Surrogate-model predictions

| Crystal | Space group | System | Functional | Remark | Result |
|---|---|---|---|---|---|
| wurtzite aluminium nitride | P63mc | complex of lithium in an interstitial position and oxygen in an interstitial position | surrogate HSE | - | complex binding energy (positive if bound) for Li_i[+] + O_i[0] -> (Li_i–O_i)[+] 0.61 eV |
| diamond-cubic carbon | Fd-3m | migration of the cobalt interstitial, +2 charge state | ML-r²SCAN | - | migration barrier 1.29 eV |
| 4H-carborundum | - | complex of gold substituting for carbon and gallium substituting for silicon | ML-predicted HSE | - | complex binding energy (positive if bound) for Au_C[+] + Ga_Si[0] -> (Au_C–Ga_Si)[+] 1.59 eV |
| θ-Al2O3 | C2/m | N on O's site next to S on O's site | estimated HSE | - | complex binding energy (positive if bound) for N_O[+] + S_O[0] -> (N_O–S_O)[+] 1.78 eV |
| indium gallium zinc oxide | P2/m | complex of beryllium substituting for indium and a gallium antisite on the zinc site, ordered alloy phase | estimated HSE | - | complex binding energy (positive if bound) for E_F = E_v + E_g/2 0.45 eV |
| polar orthorhombic hafnium(IV) oxide | Pca21 | complex of iron substituting for hafnium and magnesium substituting for hafnium | ML-estimated HSE | shallow levels aren't counted | (0/+) level relative to the valence band maximum 0.76 eV |
| zinc-blende gallium monoarsenide | F-43m | complex of niobium substituting for gallium and selenium substituting for arsenic | ML-predicted HSE | - | complex binding energy (positive if bound) for Nb_Ga[+] + Se_As[+] -> (Nb_Ga–Se_As)[2+] -0.23 eV |
| alpha-beryllium monoxide | - | complex of chlorine in an interstitial position and nickel in an interstitial position | ML-HSE | shallow levels aren't counted | (−/0) level relative to the valence band maximum 5.92 eV |
| zinc-blende Si0.5Ge0.5 | F-43m | complex of selenium substituting for germanium and potassium in an interstitial position, ordered alloy phase | ML-HSE | - | complex binding energy (positive if bound) for E_F = E_v + E_g/2 0.08 eV |
| monoclinic zirconium(IV) oxide | - | complex of hafnium substituting for zirconium and tungsten substituting for zirconium | ML-HSE | shallow levels aren't counted | (−/0) level's depth below the conduction band minimum 0.38 eV |
| cubic diindium trioxide | - | complex of germanium substituting for indium and scandium substituting for indium | ML-estimated HSE | - | complex binding energy (positive if bound) for Ge_In[+] + Sc_In[0] -> (Ge_In–Sc_In)[+] 0.03 eV |
| tetragonal strontium titanium trioxide | I4/mcm | complex of niobium substituting for titanium and sulfur substituting for oxygen | ML-estimated HSE | - | complex binding energy (positive if bound) for Nb_Ti[+] + S_O[6+] -> (Nb_Ti–S_O)[7+] -0.25 eV |
| MgO | Fm-3m | vacancy of O next to interstitial Cl | surrogate HSE | shallow levels aren't counted | (+/2+) level relative to the valence band maximum 2.2 eV |
| rhombohedral lanthanum aluminium oxide | R-3c | migration of the bromine interstitial, -1 charge state | ML-predicted r²SCAN | - | migration barrier 1.19 eV |
| α-quartz germanium(IV) oxide | - | complex of magnesium substituting for germanium and tungsten substituting for germanium | surrogate HSE | - | complex binding energy (positive if bound) for Mg_Ge[2−] + W_Ge[+] -> (Mg_Ge–W_Ge)[−] 1.95 eV |
| ZB indium monophosphide | - | complex of chlorine substituting for phosphorus and oxygen substituting for phosphorus | ML-HSE | - | complex binding energy (positive if bound) for E_F = E_v + E_g/2 -0.24 eV |
| bixbyite yttrium sesquioxide | Ia-3 | diffusion of the I_O-V_O complex, +3 charge state | estimated r²SCAN | - | migration barrier 2.31 eV |
| hexagonal lanthanum sesquioxide | P-3m1 | complex of phosphorus substituting for lanthanum and tungsten substituting for lanthanum | surrogate HSE | - | complex binding energy (positive if bound) for P_La[2−] + W_La[0] -> (P_La–W_La)[2−] 1.36 eV |
| anatase (titanium(IV) oxide) | - | complex of sulfur substituting for oxygen and yttrium substituting for titanium | ML-estimated HSE | - | complex binding energy (positive if bound) for S_O[0] + Y_Ti[−] -> (S_O–Y_Ti)[−] -0.11 eV |
| zinc-blende boron nitride | - | complex of the boron vacancy and copper in an interstitial position | surrogate HSE | shallow levels aren't counted | (+/2+) level relative to the valence band maximum 0.12 eV |
| HfSiO4 | I41/amd | Al on Hf's site next to Na on Si's site | estimated HSE | - | complex binding energy (positive if bound) for neutral pair from neutral constituents 2.23 eV |
| zinc-blende aluminium arsenide | F-43m | complex of gallium substituting for aluminum and hafnium substituting for aluminum | ML-estimated HSE | shallow levels aren't counted | (0/+) level relative to the valence band maximum 1.96 eV |
| TiN | Fm-3m | Re migration by the vacancy mechanism, rock-salt, on N's site, paired with a vacancy of N | ML-r²SCAN | - | migration barrier 3.79 eV |
| wurtzite gallium mononitride | - | complex of tin substituting for gallium and tantalum substituting for gallium | ML-estimated HSE | shallow levels aren't counted | (+/2+) level's depth below the conduction band minimum 0.74 eV |
| germanium-I | - | complex of substitutional nitrogen and copper in an interstitial position | surrogate HSE | - | complex binding energy (positive if bound) for N_Ge[−] + Cu_i[+] -> (N_Ge–Cu_i)[0] 1.11 eV |
| diamond cubic elemental silicon | Fd-3m | complex of substitutional oxygen and substitutional sulfur | ML-estimated HSE | - | complex binding energy (positive if bound) for O_Si[0] + S_Si[0] -> (O_Si–S_Si)[0] 2.82 eV |